Machine-learning estimates, not calculations

Ir(001)/anti-anatase-type Mo2N(100) interface by estimated r2SCAN+rVV10 (remark: this method has passed no lab check, and failed one on pairs that react) → work of separation 4.75 J/m²
TiIr3(110) on CuScO2(11-20) by estimated r2SCAN+rVV10 (remark: this method failed a lab check: work of separation) → work of separation 2.17 J/m²
Hf5Al3N(0001) on GaAs(111)A by estimated r2SCAN+rVV10 (remark: this method failed a lab check: work of separation) → work of separation 2.93 J/m²
F-43m AlSb(110) on Cmcm SnSe(010) by estimated r2SCAN+rVV10 → work of separation 0.43 J/m²
Al(001)/B-terminated CuAl2-type W2B(001) interface by estimated r2SCAN+rVV10 (remark: this method has passed no lab check, and failed one on pairs that react) → work of separation 3.15 J/m²
Ti(0001) on hexagonal ZnS(0001)A by estimated r2SCAN+rVV10 (remark: this method failed a lab check: work of separation) → work of separation 2.47 J/m²
Pt(111) on Mo2C(111) by estimated r2SCAN+rVV10 → work of separation 4.57 J/m²
Al(111)/orthorhombic perovskite-type LaScO3(001) interface by estimated r2SCAN+rVV10 (remark: this method failed a lab check: a work of adhesion's change between two substrates) → work of separation 1.28 J/m²
TbHg(111) on MgO2H2(0001) by estimated r2SCAN+rVV10 (remark: this method failed a lab check: work of separation) → work of separation 0.9 J/m²
Pnnm In4Se3(100) on P4mm BaTiO3(100) by estimated r2SCAN+rVV10 → work of separation 0.85 J/m²
Fd-3m LuRh2(110) on P2/c Lu2WO6(001) by estimated r2SCAN+rVV10 (remark: this method failed a lab check: work of separation) → work of separation 2.57 J/m²
Pm-3m YZn(110) on Cmcm CsCuO(010) by estimated r2SCAN+rVV10 (remark: this method failed a lab check: work of separation) → work of separation 0.91 J/m²